compound, symmetry, system, method, remark, transition level above valence band (0/-1) [eV]
MgTe, "F-43m, #216", Se(Te), ML-HSE06, further charges may be stable, 3.41
Cs2TeCl6, "Fm-3m, #225", Cl(Te), ML-HSE06, further charges may be stable, 1.62
InAlAs2, P-4m2, Ir on Al's site, ML-r²SCAN+rVV10 with HSE06 band edges, further charges may be stable, 0.95
Sr2ScGaS5, "Cmc2_1, #36", Hf(Ga), ML-r²SCAN with HSE06 band edges, further charges may be stable, 2.79
ZnGeN2, Pnnm, N vacancy, ML-DD-RSH-CAM, further charges may be stable, 3.37
Ag2ScAlO4, "P-3m1, #164", Mg(Al), ML-r²SCAN with HSE06 band edges, further charges may be stable, 0.28
BaAu2O4, "I4_1/a, #88", N(O), ML-DD-RSH-CAM, further charges may be stable, 3.03
GaP, "P6_3mc, #186", Zn(Ga), ML-r²SCAN with HSE06 band edges, further charges may be stable, 0.05
ordered Ga0.2In0.8Sb, "Imm2, #44", Sb(i), ML-r²SCAN+rVV10 with HSE06 band edges, further charges may be stable, 0.45
C7H10Fe3FNO12P3, "P-1, #2", V(P), ML-DD-RSH-CAM, further charges may be stable, 3.09
Ga2SnTe4, "I-4, #82", N(Te), ML-r²SCAN with HSE06 band edges, further charges may be stable, 0.01
ordered Cd0.75Zn0.25Se, "Cmmm, #65", Pd(Zn), ML-HSE06, further charges may be stable, 0.72